Neural-network predictions for possibly hypothetical materials:

Crystal; Symmetry; Theory; Reflectivity (450 nm) [%]
Sr8AuZn2; P-1; ML-DFT-r2SCAN; 55
Cu2MnTi3S8; R-3m; ML-DFT-r2SCAN; 31
NiCuPd; I4mm; ML-DFT-r2SCAN; 60
Cd5ZrPd6; Immm; ML-DFT-r2SCAN; 54
Ba8Al2Bi3Pd2; R3m; ML-r2SCAN+rVV10; 40
CaAlVZnPt2; F-43m; ML-DFT-r2SCAN; 52
BaPtBiSb; Cmcm; ML-r2SCAN+rVV10; 43
Ta6CoRu; P6/mmm; ML-DFT-r2SCAN; 60
La2SnAl; P4/mmm; ML-DFT-r2SCAN; 55
Zr5Ga13; Cmmm; ML-DFT-r2SCAN; 58
La3Pt4Hf4; Immm; ML-DFT-r2SCAN; 45
Ni3Si5P; P3m1; ML-DFT-r2SCAN; 47
Ba2Bi3InCd5; P-6m2; ML-DFT-r2SCAN; 56
Gd3Ni6Ga2; Im-3m; ML-DFT-r2SCAN; 52
Sc4RhAu2Bi; R-3m; ML-DFT-r2SCAN; 41
Mg21ZrAg9N7; Cmmm; ML-DFT-r2SCAN; 50